| Formula | Space group | System | Method | Remark | Transition level above valence band (0/-1) [eV] |
|---|---|---|---|---|---|
| thallous formate | Pnna | S at the O position (S$_\text{O}$) | ML-DFT-HSE06 | further charges may be stable | 3.73 |